# Surrogate-model predictions for real and hypothetical materials (not simulated directly)

compound, symmetry, functional, result
Zr9C, P63/mmc, "ML-r2SCAN, quasi-harmonic to first order", mean linear thermal expansion coefficient at 300 K from r2SCAN 7 ppm/K
Rh6SrSi3As, P-6m2, "ML-r2SCAN, quasi-harmonic to first order", mean linear thermal expansion coefficient at 300 K from r2SCAN 9 ppm/K
mercury beryllium selenide (HgBeSe2), Pna2_1, "ML-r2SCAN+rVV10, quasi-harmonic to first order", mean linear thermal expansion coefficient at 300 K from r2SCAN 8 ppm/K
nickel gallium sulfide (Ni3Ga2S2), R-3m, "ML-r2SCAN, quasi-harmonic to first order", mean linear thermal expansion coefficient at 300 K from r2SCAN 16 ppm/K
YAlGa2O6, P6_3/m, "ML-r2SCAN, quasi-harmonic to first order", mean linear thermal expansion coefficient at 300 K from r2SCAN 5 ppm/K
In2GeTe, P4_2/nmc, "ML-r2SCAN+rVV10, quasi-harmonic to first order", mean linear thermal expansion coefficient at 300 K from r2SCAN 6 ppm/K
ytterbium niobium chromium carbide (YbNb3Cr3C3), Fd-3m, ML-r²SCAN, αV/3 at 300 K 6 ppm/K
Cu10TiGe8B12, Fm-3m, ML-r²SCAN, αV/3 at 300 K 11 ppm/K
VFe2Zn intermetallic, Fm-3m, ML-r²SCAN, αV/3 at 300 K 13 ppm/K
K2Pt2In, C2/c, "ML-r2SCAN+rVV10, quasi-harmonic to first order", mean linear thermal expansion coefficient at 300 K from r2SCAN 17 ppm/K
BeGe3As2S2, Pnn2, ML-r²SCAN, αV/3 at 300 K 7 ppm/K
copper silicide (CuSi2), Fm-3m, "ML-r2SCAN, quasi-harmonic to first order", mean linear thermal expansion coefficient at 300 K from r2SCAN 14 ppm/K
yttrium molybdenum nitride (YMo2N5), P4/mmm, ML-r²SCAN, αV/3 at 300 K 6 ppm/K
calcium cobalt rhodium carbide (Ca2Co3RhC4), P4mm, "ML-r2SCAN, quasi-harmonic to first order", mean linear thermal expansion coefficient at 300 K from r2SCAN 8 ppm/K
ordered Ba0.75Sr0.25, C222, ML-r²SCAN, αV/3 at 300 K 20 ppm/K
HfZrCu2, P4mm, "ML-r2SCAN, quasi-harmonic to first order", mean linear thermal expansion coefficient at 300 K from r2SCAN 10 ppm/K